Machine-learning estimates, not calculations

[estimated r2SCAN+rVV10] Pm-3n Nb3Pt(110) on P-62m TaN(10-10): work of separation per unit area = 4.5 J/m^2
[estimated r2SCAN+rVV10] Pm-3m YbHg(110) on P4/nmm BaHI(001) (remark: this method failed a lab check: work of separation): work of separation per unit area = 0.4 J/m^2
[estimated r2SCAN+rVV10] Fd-3m LaNi2(111) on Fm-3m CdF2(111) (remark: this method failed a lab check: work of separation): work of separation per unit area = 1.8 J/m^2
[estimated r2SCAN+rVV10] rhombohedral Ti₈C₅(0001) on hexagonal Sc₂O₂S(0001) (remark: this method failed a lab check: work of separation): work of separation per unit area = 3.1 J/m^2
[estimated r2SCAN+rVV10] orthorhombic Ba₂ZnBi₂(110) on orthorhombic Ag₂BaSnS₄(010): work of separation per unit area = 0.6 J/m^2
[estimated r2SCAN+rVV10] Pbcn Mo2C(101) on Im-3m Mo(110): work of separation per unit area = 4.8 J/m^2
[estimated r2SCAN+rVV10] rhombohedral Y₆WO₁₂(101̄1) on orthorhombic Sr₂Ge(010): work of separation per unit area = 1.9 J/m^2
[estimated r2SCAN+rVV10] cubic RuAl(110) on tetragonal BaHI(001) (remark: this method failed a lab check: work of separation): work of separation per unit area = 0.6 J/m^2
[estimated r2SCAN+rVV10] tetragonal Ta₅Si₃(110) on cubic PbSe(110) (remark: this method failed a lab check: work of separation): work of separation per unit area = 2.4 J/m^2
[estimated r2SCAN+rVV10] hexagonal Ti(101̄0) on cubic RbCaF₃(100) (remark: this method failed a lab check: work of separation): work of separation per unit area = 1.4 J/m^2
[estimated r2SCAN+rVV10] cubic Ni₃Si(100) on cubic ZrRu(100): work of separation per unit area = 4.8 J/m^2
[estimated r2SCAN+rVV10] cubic Th(100) on orthorhombic RbO(013) (remark: this method failed a lab check: work of separation): work of separation per unit area = 0.5 J/m^2